crystal, symmetry, system, theory, result
Ba3La3B3As4Se3S15, P21/m, (10-1) surface, ML-r2SCAN+D4, ionization energy 5.2 eV
tetragonal ErTaOs2, "P4/mmm, No. 123", -, ML-DFT (r2SCAN), formation energy from the elements -0.4 eV/atom